Surrogate-model predictions

With surrogate HSE06, we obtain for the 1NN complex of O substituting for C with the S-on-Si substitution in 4H-SiC (P63mc) a fixed-charge binding energy for O_C(0) + S_Si(0) → O_C–S_Si(0) of 2.4 eV. With ML-predicted HSE06, we obtain for one Y atom in place of a host Al atom in the first coordination shell of the Fe-on-Al substitution in alpha-Al2O3 a binding energy with the Fermi level at the conduction band's bottom of 0.42 eV. With estimated HSE06, we obtain for W on Hf's site next to interstitial Co in monoclinic HfO2 (P21/c) a binding energy (positive if they attract) (Fermi level at the conduction band's bottom) of 0.91 eV. Calculations on a single Li interstitial and substitutional B on the Si site on neighbouring sites in diamond cubic Si with surrogate HSE06 yield a binding energy (positive if they attract) (B_Si(-1) + Li_i(+1) → B_Si–Li_i(0)) of 0.34 eV.